Within ML-r2SCAN+rVV10, a neutral Ag monovacancy in LaAgTe<sub>2</sub> (lanthanum silver telluride) in P3m1, trigonal (Ag-rich growth conditions) is found to have an E<sub>form</sub> of 0.56 eV.
Within ML-r2SCAN meta-GGA, RbSi<sub>3</sub>BO<sub>8</sub> in C2, monoclinic is found to have a ΔH<sub>f</sub> of -2.87 eV per atom.
Rb<sub>2</sub>Li<sub>2</sub>HfS<sub>4</sub> (rubidium lithium hafnium sulfide) in C2/m, monoclinic was studied in ML-r2SCAN meta-GGA, where its ion-clamped dielectric constant equals 4.62.
The (010) face of intermetallic V<sub>2</sub>Mo<sub>13</sub> in P-1, triclinic was studied in ML-r2SCAN meta-GGA, where its work function Φ equals 4.52 eV.
Within ML-r2SCAN meta-GGA, BiAsO3 in P21/m is found to have a CBM effective mass of 0.64 m_e.
Within ML-r2SCAN+rVV10 with HSE06 band edges, Ag(111) on NaTaO3(001) (orthorhombic perovskite structure) is found to have a Schottky barrier height for electrons of 0.27 eV.
CsCrV<sub>2</sub>O<sub>7</sub> (cesium chromium vanadium oxide) in P2/c, monoclinic was studied in ML-r2SCAN+U and HSE06, where its static ε<sub>r</sub> equals 11.3.
Within ML-r2SCAN meta-GGA, C<sub>11</sub>H<sub>11</sub>Br<sub>2</sub>NO<sub>5</sub> in P-1, triclinic is found to have a clamped-ion permittivity ε<sub>∞</sub> computed with the r2SCAN functional of 2.94.
GeZr<sub>3</sub>O<sub>8</sub> in I-42m, tetragonal was studied in ML-HSE06 hybrid DFT, where its predicted energy gap equals 5.74 eV.
Within ML-r2SCAN with hybrid band edges, a-GaLaO<sub>3</sub> on top of single-layer WS<sub>2</sub> (remark: a learned potential made the glass; this method failed a lab check) is found to have a conduction band offset (GaLaO<sub>3</sub> relative to WS<sub>2</sub>) of 2.33 eV.
NaLiCaI<sub>4</sub> (sodium lithium calcium iodide) in Pnma, orthorhombic was studied in ML-r2SCAN+D4, where its bulk modulus K equals 16.1 GPa.
Fm-3m MgO(100) on R-3c AlF3(10-14) was studied in ML-r2SCAN+rVV10 with HSE06 band edges, where its valence band offset (MgO relative to AlF<sub>3</sub>) equals 5.01 eV.
Within ML-HSE06 with spin–orbit coupling, Si0.71875Ge0.1875Sn0.09375/Si on ZnS(001) (remark: this method failed a lab check) is found to have a conduction band offset (Si relative to Si<sub>0.71875</sub>Ge<sub>0.1875</sub>Sn<sub>0.09375</sub>) of 0.00 eV.
Within ML-r2SCAN meta-GGA, Sr2AgZn2V3O12 in I41/acd (remark: without LO-TO splitting) is found to have a highest-frequency Γ mode without LO–TO splitting of 902 1/cm.
Ba<sub>3</sub>Sr<sub>3</sub>Ge<sub>14</sub>Ru<sub>4</sub> in Cmc2<sub>1</sub>, orthorhombic was studied in ML-r2SCAN meta-GGA, where its predicted energy gap equals 0.00 eV.
single-layer α-In<sub>2</sub>Se<sub>3</sub> (octahedral In down) supported on TiS<sub>2</sub> was studied in ML-r2SCAN+rVV10, where its unrelaxed work of adhesion equals 0.25 J/m^2.
Within ML-r2SCAN meta-GGA, the (101) surface of Fe3C in Pnma is found to have a γ<sub>surf</sub> of 2.20 J/m^2.
Within ML-r2SCAN meta-GGA, intermetallic Y<sub>3</sub>Ca<sub>2</sub>Fe<sub>2</sub> in C2/m, monoclinic is found to have an ω<sub>p</sub> of 1.71 eV.
Within ML-r2SCAN+rVV10, a neutral Y monovacancy in ScYTe<sub>3</sub> (scandium yttrium telluride) in P2<sub>1</sub>/m, monoclinic (Y-rich growth conditions) is found to have an E<sub>form</sub> of 6.11 eV.
Within ML-r2SCAN meta-GGA, the (01-12) face of Na<sub>3</sub>Mo<sub>8</sub>Ru<sub>3</sub>O<sub>26</sub> (sodium molybdenum ruthenium oxide) in R3, rhombohedral is found to have a work function Φ of 4.91 eV.
LiRhO<sub>2</sub> (lithium rhodium oxide) in Fd-3m, cubic was studied in ML-r2SCAN meta-GGA, where its CBM effective mass equals 1.07 m_e.
The (010) surface of Sc4S in Cmce was studied in ML-r2SCAN meta-GGA, where its γ<sub>surf</sub> equals 1.13 J/m^2.
K<sub>2</sub>Na<sub>3</sub>ThCuC<sub>3</sub>Se<sub>6</sub> in P-1, triclinic was studied in ML-r2SCAN+rVV10, where its CBM effective mass equals 2.21 m_e.
Within ML-r2SCAN+rVV10 with HSE06 band edges, single-layer MoSSe (Se side down) supported on Pb(110) (remark: this method failed a lab check) is found to have a Schottky barrier height for electrons of 0.55 eV.